Machine-learning estimates, not calculations

{"formula": "orthorhombic Y3Ge4(001)/chalcopyrite MgGeP2(110)", "xc": "ML-estimated r²SCAN+rVV10", "remark": "this method failed a lab check: work of separation", "work of separation [J/m²]": 1.6}